La₂Se₅ (No. 87); ML-r2SCAN+rVV10 shifted to the HSE06 gap; refractive index n_c at 589 nm: 3.56
Sc₂FeTe₄ (No. 121); ML-r2SCAN+rVV10 shifted to the HSE06 gap; refractive index n_c at 589 nm: 3.52
MgNa₃H₅ (No. 127); ML-r2SCAN shifted to the HSE06 gap; refractive index n_c at 589 nm: 1.75
Ir₂ReCa₂K₂O₉ (No. 25); ML-r2SCAN shifted to the HSE06 gap; refractive index n_c at 589 nm: 2.62
WLi₆F₆ (No. 148); ML-r2SCAN shifted to the HSE06 gap; refractive index n_c at 589 nm: 1.73
PdZn₂K₃F₉ (No. 164); ML-r2SCAN shifted to the HSE06 gap; refractive index n_c at 589 nm: 1.58
MgCo2S3 (Immm); ML-r2SCAN+U shifted to the HSE06 gap; refractive index n_c at 589 nm: 3.05
AgFr₂PS₄ (No. 2); ML-r2SCAN+rVV10 shifted to the HSE06 gap; refractive index n_c at 589 nm: 2.15